Output of a DFT surrogate for materials that may not exist (not first-principles results)

Within ML-r2SCAN+rVV10 with HSE06 band edges, an orthorhombic YGe(001) contact to stannite Cu₂CdSnTe₄(101) (remark: this method failed a lab check) is found to have an electron Schottky barrier of 0.10 eV. Within ML-DFT (r2SCAN), Au₂Ca₂SbP (P3m1) is found to have an intraband plasma energy at the r2SCAN level of 1.27 eV. Within ML-DFT (r2SCAN), Mo₂Ca₃O₉ (P2₁/m) is found to have a high-frequency dielectric constant ε_∞ (r2SCAN) of 3.38. Be₂AgRbF₆ (Pnma) was studied in ML-hybrid DFT (HSE06), where its optical permittivity ε_opt equals 2.05.